Machine-learning estimates, not calculations

ML-predicted r2SCAN+rVV10 run on PtGe₂(010)/PrBr₃(101̄0) stack (remark: this method failed a lab check: work of separation) finished: work of separation = 0.3 J/m²